Compound	Space group	Functional	Largest intraband plasma frequency [eV]
BaSrHg<sub>4</sub>	Imm2, orthorhombic	ML-DFT (r2SCAN)	3.8
Zr<sub>11</sub>Cu<sub>4</sub>Al<sub>9</sub>	Cmmm, orthorhombic	ML-DFT (r2SCAN)	3.1
Co<sub>3</sub>NiSn<sub>3</sub>AsRu<sub>2</sub>	R3, rhombohedral	ML-DFT (r2SCAN)	2.9
Sr<sub>2</sub>CaMg<sub>9</sub>MnIn<sub>12</sub>	C222, orthorhombic	ML-DFT (r2SCAN)	4.2
NbCo6Se2	I4mm	ML-DFT (r2SCAN)	2.8
GdTiIn	P-62m, hexagonal	ML-DFT (r2SCAN)	2.4
V<sub>4</sub>Mo<sub>4</sub>Ru<sub>8</sub>Pt<sub>6</sub>W<sub>3</sub>	P4/nmm, tetragonal	ML-DFT (r2SCAN)	5.1
Hf2MoSi2	P4/mbm	ML-DFT (r2SCAN)	2.6
BaPtGa3	I4mm	ML-DFT (r2SCAN)	5.3
Y2In4Fe2AsO6	I4/mmm	ML-DFT (r2SCAN)	3.0
Ba<sub>2</sub>TaAl<sub>3</sub>	Fmmm, orthorhombic	ML-DFT (r2SCAN)	2.8
Pd<sub>8</sub>CuAs<sub>2</sub>	Immm, orthorhombic	ML-DFT (r2SCAN)	4.4
Sc6PdAu5	Cmmm	ML-DFT (r2SCAN)	5.2
Ti<sub>2</sub>NbN<sub>2</sub>	C2/c, monoclinic	ML-DFT (r2SCAN)	4.2
La<sub>2</sub>Pd<sub>7</sub>Al<sub>3</sub>	R32, rhombohedral	ML-DFT (r2SCAN)	3.8
Ga<sub>2</sub>Ti<sub>5</sub>C<sub>3</sub>	R-3m, rhombohedral	ML-DFT (r2SCAN)	4.2
TcZn4Ge	C2/c	ML-DFT (r2SCAN)	3.4
Sr<sub>5</sub>RhI<sub>5</sub>	C2/m, monoclinic	ML-r2SCAN+rVV10	1.0
Mg4Cu3Sn	R-3m	ML-DFT (r2SCAN)	7.0
Zr<sub>2</sub>Cr<sub>4</sub>Ge<sub>3</sub>C<sub>3</sub>	C2/c, monoclinic	ML-DFT (r2SCAN)	2.2
GeAs<sub>3</sub>S<sub>6</sub>	R3, rhombohedral	ML-DFT (r2SCAN)	1.5
Hf<sub>3</sub>TiRu<sub>2</sub>	P4/mmm, tetragonal	ML-DFT (r2SCAN)	3.7
Ti<sub>35</sub>V<sub>5</sub>Ni<sub>8</sub>Ru<sub>32</sub>	P4/nmm, tetragonal	ML-DFT (r2SCAN)	3.2
ScMoZn2	Immm	ML-DFT (r2SCAN)	4.8
YCu<sub>2</sub>Sb<sub>2</sub>O<sub>4</sub>S<sub>2</sub>	I4/mmm, tetragonal	ML-r2SCAN+rVV10	2.4
Ba<sub>9</sub>IrC<sub>2</sub>N<sub>5</sub>	P-3m1, trigonal	ML-r2SCAN+rVV10	1.3
Ta<sub>2</sub>VGa<sub>3</sub>Co<sub>9</sub>Cu<sub>2</sub>	P4/mmm, tetragonal	ML-DFT (r2SCAN)	2.9
Mn<sub>2</sub>Rh<sub>2</sub>Al	I4/mmm, tetragonal	ML-DFT (r2SCAN)	4.0
ZrAg<sub>3</sub>Si	P4/nmm, tetragonal	ML-DFT (r2SCAN)	4.6
Ca15Cu6Ag10Sb4	Pbcm	ML-DFT (r2SCAN)	2.7
Sc<sub>2</sub>Cu<sub>9</sub>Ag<sub>5</sub>Pt<sub>2</sub>	Amm2, orthorhombic	ML-DFT (r2SCAN)	4.9
BaZrTe3	P63/mmc	ML-r2SCAN+rVV10	1.4